Estimated by a model fitted to DFT

## hexagonal MoC(10-10) on orthorhombic Sr2Sn(100)
surrogate r²SCAN+rVV10 results
remark: this method failed a lab check: work of separation
W_sep: 1.53 J m⁻²